Surrogate-model predictions for materials that may not exist (not first-principles results).

Within ML-r2SCAN+rVV10, the triclinic C10H17N3O5 (102) surface (space group P-1, triclinic) (from the bulk band edges) is found to have an ionization energy of 5.9 eV.